Surrogate-model predictions for possibly hypothetical materials:

With ML-r2SCAN, we obtain for SrAs2S6 in #162 (at 300 K) a κ_L (isotopically pure) of 3.0 W/(m K). Calculations on the (102) surface of C2H8NO3P in P212121 (from the bulk band edges) with ML-HSE06 yield an E_vac − E_VBM of 7.5 eV. Calculations on the B-terminated NbB2 (0001) (aluminium diboride structure)/Ga (010) interface with ML-r²SCAN+rVV10 (remark: this method failed a lab check) yield a work of separation of 2.4 J/m2. With ML-r²SCAN+rVV10 with HSE06 band edges, we obtain for Nb (110) on top of Bi2TeO6 (010) (remark: this method failed a lab check) an n-type Schottky barrier height of 0.2 eV. With ML-r²SCAN+rVV10, we obtain for Fm-3m CaSe(100) on P63/mmc MoS2(0001) (remark: this method failed a lab check) a work of separation of 0.3 J/m2. Calculations on Y2Mg2Ag in I4/mmm with ML-r2SCAN yield an estimated energy gap of 0.0 eV. Calculations on Cs2MgHF3 in #71 with ML-r²SCAN+U yield an E_form of -2.6 eV per atom. Calculations on amorphous Dy0.8Ge0.2O1.6 on InP with ML-r²SCAN with hybrid band edges (remark: a learned potential made the glass; this method failed a lab check; 4f levels left out) yield a conduction band offset (barrier for electrons) of 2.2 eV. With ML-r²SCAN+U, we obtain for CuMg2CrO6 in #146 an estimated energy gap of 0.3 eV. With ML-r2SCAN, we obtain for Mg15Zn3In12ReOs2 in #194 a B_0 of 61 GPa. Calculations on KNa2BS3 in I-42m with ML-HSE06 yield an electronic part of the relative permittivity (ε_el) of 3.2. Calculations on Sn0.72Ag0.03Ge0.25 metallic glass with ML-r²SCAN with HSE06's shift (remark: a learned potential made the glass; this method failed a lab check) yield an estimated Tauc optical gap of 0.3 eV.